Learned estimates of DFT results for materials that may not exist.

Calculations on the (0001) surface of Ni2RuBr6 (R-3) with ML-r2SCAN+rVV10 yield an E_vac − E_VBM of 5.6 eV.
With ML-DFT (r2SCAN), we obtain for K4Ag4ClF15 (Fdd2) a predicted band gap of 1.4 eV.
With ML-r2SCAN+rVV10 with HSE06 band edges, we obtain for interstitial Cs in Cs3SI (Pm-3m) (remark: further charges may be stable) a (1+/0) charge transition level above the VBM of 2.6 eV.
With ML-r2SCAN+rVV10, we obtain for amorphous Hf76Y24 oxide (remark: a learned potential made the glass) a mass density of 8.5 g/cm^3.
Calculations on Ca2YScO4 (calcium yttrium scandium oxide) (P2/m) with ML-DFT (r2SCAN) yield a Drude plasma frequency of 4.1 eV.
Calculations on Mn4Ni2Sn3Te9 (manganese nickel tin telluride) (P2/m) with ML-hybrid DFT (HSE06) yield a predicted band gap of 0.0 eV.
With ML-HSE06 on a learned potential's paths, we obtain for Al migration by the interstitial mechanism in InAl3As4 (R-3m) (charge: 3, path: the easiest) a barrier height for migration of 1.0 eV.
With ML-r2SCAN+rVV10, we obtain for P6/mmm LaCu2(10-11) with a Fm-3m Au(111) overlayer (remark: this method failed a lab check) a work of separation of 2.7 J/m^2.
With ML-DFT (r2SCAN), we obtain for the a-SiO2/a-HfO2 interface with Li–B oxide interlayer (cation ratio 75:25) (remark: a learned potential made the glass; this method failed a lab check; the HfO2 is largely crystalline) a threshold voltage shift of -0.81 V.
With ML-r2SCAN+rVV10, we obtain for CaCdGeAs2 (Cmc21) a compression modulus of 51 GPa.
Calculations on CaSn(AsO4)2 (C2/m) with ML-DFT (r2SCAN) yield a hole effective mass m_p* of 2.4 m_e.
Calculations on amorphous Zr41Al34Y25 oxide with ML-r2SCAN with HSE06's shift (remark: a learned potential made the glass; this method failed a lab check) yield a predicted optical band gap E_g from the Tauc plot of 5.4 eV.
Calculations on Rh(111) on Si-ended CoSi(111) (FeSi structure) with ML-r2SCAN+rVV10 (remark: this method failed a lab check) yield a work of separation of 4.3 J/m^2.
With ML-r2SCAN+rVV10 with HSE06 band edges, we obtain for I-42m Ag2BaGeS4(001) on P4/nmm PrOBr(001) (remark: 4f levels left out) a barrier height for holes going from Ag2BaGeS4 to PrOBr of 2.3 eV.
With ML-r2SCAN+rVV10, we obtain for a neutral Al vacancy in Ag2GaAlTe4 (I-4) (Al-rich) a defect formation energy of 2.9 eV.
Calculations on VIr on ZnO(000-1) with ML-DFT (r2SCAN) yield an interfacial energy of -0.5 J/m^2.
With ML-r2SCAN, quasi-harmonic to first order, we obtain for ScS2 (scandium sulfide) (Pbcn) a r2SCAN-calculated average linear thermal expansivity at T = 300 K of 9 10⁻⁶/K.
With ML-DFT (r2SCAN), we obtain for Ag4Au2Ga intermetallic (Cmmm) a Drude plasma frequency of 6.4 eV.
Calculations on In12SiSe6S10 (P-4n2) with ML-HSE06+D3 yield a predicted band gap of 1.6 eV.
Calculations on BaGeF (R-3m) with ML-DFT (r2SCAN) (remark: without LO-TO splitting) yield an ω_max(Γ) of 248 cm-1.
With ML-DFT (r2SCAN), we obtain for TaZrFeAs2 (tantalum zirconium iron arsenide) (C2/m) a formation energy of -0.6 eV/atom.
Calculations on the (10-12) surface of Zr2Al3C4 (P63/mmc) with ML-DFT (r2SCAN) yield a surface formation energy of 2.3 J/m^2.
Calculations on an isolated Nb solute atom in Mn (P4132) with ML-DFT (r2SCAN) yield a solution energy E_sol (elemental solute reference) of 0.1 eV.
Calculations on K6CdP2Te (R-3m) with ML-DFT (r2SCAN) yield a predicted band gap of 1.3 eV.